Within ML-DFT-r2SCAN, ZrTa2Mg4 (Cmcm, #63) is found to have an ωp of 3.25 eV.
Ba2AlP (Pmmn, #59) was studied in ML-DFT-r2SCAN, where its ωp equals 1.53 eV.
Within ML-DFT-r2SCAN, Ca5Cr9Mo6P10 (P4/mmm, #123) is found to have an ωp of 1.91 eV.
Al3SiNi5B3 (P42/mnm) was studied in ML-DFT-r2SCAN, where its ωp equals 3.72 eV.
La4VGa2 (R-3m, #166) was studied in ML-DFT-r2SCAN, where its ωp equals 2.08 eV.
Within ML-DFT-r2SCAN, Y5Mg4Ga (P4/mmm, #123) is found to have an ωp of 2.81 eV.
CaY2Sn2 (P4/mbm) was studied in ML-DFT-r2SCAN, where its ωp equals 2.11 eV.
Ta14Ti14Fe15Sn7Ge8 (Pn-3m, #224) was studied in ML-DFT-r2SCAN, where its ωp equals 1.70 eV.
Within ML-DFT-r2SCAN, Sr3La3Ga8Ag5 (Cmm2, #35) is found to have an ωp of 2.67 eV.
Hf5Nb4Zn2In4Fe (Immm, #71) was studied in ML-DFT-r2SCAN, where its ωp equals 2.46 eV.
Within ML-r²SCAN+rVV10, Ba3H2Bi4 (C2/m, #12) is found to have an ωp of 1.90 eV.
Within ML-r²SCAN+rVV10, Y15Mg5Sn4Bi16 (R-3m, #166) is found to have an ωp of 1.77 eV.